{"compound": "ErO2H2F", "space_group": "P21/m, No. 11", "method": "ML-r2SCAN+rVV10", "mean sound speed [km/s]": 2.87}
{"compound": "Au8RhNi3In12V9Ta3", "space_group": "R-3m, No. 166", "method": "ML-r2SCAN", "mean sound speed [km/s]": 2.33}
{"compound": "Nb2O13S4", "space_group": "Pc, No. 7", "method": "ML-r2SCAN", "mean sound speed [km/s]": 2.67}
{"compound": "Hg3Cs3Ge3AsS4I10", "space_group": "P1, No. 1", "method": "ML-r2SCAN", "mean sound speed [km/s]": 1.25}